Calculated results with some random noise added

According to approximate HSE06, a H_i interstitial beside Y replacing a Ca atom in CaF2 (Fm-3m) (remark: the host may rearrange around Y_Ca–H_i(-1)) has a binding energy (positive if they attract) (Y_Ca(0) + H_i(-1) → Y_Ca–H_i(-1)) of 0.93 eV. At the approximate HSE06 level, the C-on-O substitution adjacent to a single W atom replacing Hf in HfZrO4 (Pc) (an ordered alloy) shows a binding energy (attraction positive) for C_O(-2) + W_Hf(+1) → C_O–W_Hf(-1) of 1.97 eV. At the approximate HSE06 level, Lu on Hf's site next to W on Hf's site in monoclinic HfO2 shows a binding energy (positive if they attract) (between neutral defects) of 3.1 eV. At the approximate HSE06 level, a complex of C replacing a N atom and Ge in place of one Si atom in β-Si3N4 (remark: some electrons of C_N–Ge_Si(-3) may be the host's own) shows an association energy for C_N(-1) + Ge_Si(-2) → C_N–Ge_Si(-3) of -1.23 eV. According to approximate HSE06, Li in place of one Ga atom beside C at a Ga site in wurtzite GaN has a defect-pair binding energy for C_Ga(+1) + Li_Ga(0) → C_Ga–Li_Ga(+1) of 1.33 eV. According to approximate HSE06, Be on C's site next to S on C's site in cubic diamond (C) has an energy of the 0/-1 transition below the conduction band bottom of 0.62 eV. According to approximate HSE06, interstitial H beside F replacing an O atom in quartz-type GeO2 has a binding energy for E_F pinned at mid-gap of -0.19 eV. According to approximate HSE06, Mg on Ga's site next to a vacancy of Ga in β-Ga2O3 (remark: Mg_Ga–v_Ga(-3) may not be converged; Mg_Ga–v_Ga can rearrange into a lower defect) has a transition level above valence band (-2/-3) of 1.84 eV. According to approximate HSE06, a single B atom replacing Al adjacent to Mg on the Al sublattice in 2H-AlN has a neutral-state association energy of 1.33 eV. According to approximate HSE06, the N_O-F_i pair in bixbyite In2O3 (remark: N_O–F_i(+3) can rearrange into a lower defect; N_O–F_i(+3) is lower with its parts further apart; N_O–F_i(+1) can rearrange into a lower defect; the host may rearrange around N_O–F_i(+1); N_O–F_i can rearrange into a lower defect) has a transition level for +3/+1 relative to the VBM of 0.96 eV. At the approximate HSE06 level, a complex of silver replacing a zinc atom and a sulfur atom occupying an oxygen site in wurtzite ZnO (P63mc) shows a thermodynamic 0/-1 level above the valence band of 1.8 eV. According to approximate HSE06, Cl substituting for S next to P in place of one S atom in molybdenite (MoS2) (P63/mmc) has a binding energy (Fermi level at the conduction band's bottom) of -0.2 eV. According to approximate HSE06, substitutional Te on the Si sublattice beside substitutional Sb on the Si sublattice in c-Si has a +1/0 thermodynamic level (from VBM) of 1.07 eV. At the approximate HSE06 level, Be on B's site next to a vacancy of As in cubic BAs (F-43m) (remark: Be_B–v_As can rearrange into a lower defect; v_As(0) can rearrange into a lower defect) shows a neutral binding energy of 2.37 eV. At the approximate HSE06 level, the Ge-on-Y substitution directly beside Al on the Y sublattice in bixbyite Y2O3 shows a binding energy of the pair in charge state +2 of 0.66 eV. According to approximate HSE06, the nearest-neighbour pair of the Cl_C substitutional defect and a single Ga atom replacing Si in 4H-SiC (P63mc) has a binding energy, neutral complex from neutral partners of 3.97 eV. According to approximate HSE06, the Ga_Si-H_i pair in zinc-blende SiGe (F-43m) (an ordered alloy) has an energy gain upon Ga_Si(-1) + H_i(+1) → Ga_Si–H_i(0) of 0.74 eV. According to approximate HSE06, the nearest-neighbour configuration of Mg on the Al sublattice and a single Ca atom replacing Al in α-Al2O3 (remark: the host may rearrange around Ca_Al–Mg_Al(+1)) has a E_C − ε(+1/0) of 7.7 eV. At the approximate r2SCAN level, Sc-site Be with an adjacent Sc vacancy carrying total charge -4 in bixbyite Sc2O3 (remark: The guest and the vacancy have formal charges of one sign, so they may repel, and be kept together only by the definition) shows a migration barrier (in all three dimensions) of 2.44 eV. At the approximate HSE06 level, a tin vacancy beside a potassium atom occupying a tin site in litharge-type SnO shows a charge-neutral pair binding energy of -0.04 eV. At the approximate HSE06 level, the Al_Si-C_O complex in α-quartz SiO2 (P3221) (remark: Al_Si–C_O(-3) has rearranged away from the named sites; Al_Si–C_O(-3) may not be converged) shows an energy gain upon Al_Si(-1) + C_O(-2) → Al_Si–C_O(-3) of -1.89 eV. According to approximate HSE06, P at a Si site paired with Ti at a Hf site in zircon-type HfSiO4 has a binding energy for E_F pinned at mid-gap of 0.65 eV. At the approximate HSE06 level, an O vacancy next to a missing Zn atom in crystalline InGaZnO4, with Ga and Zn ordered in rows shows a binding energy (positive if they attract) (v_O(+2) + v_Zn(-2) → v_O–v_Zn(0)) of 1.95 eV. At the approximate r2SCAN level, Ge_i carrying total charge +4 in ZrO2 (P21/c) (monoclinic) shows a migration barrier (within the (1 0 0) plane) of 2.61 eV.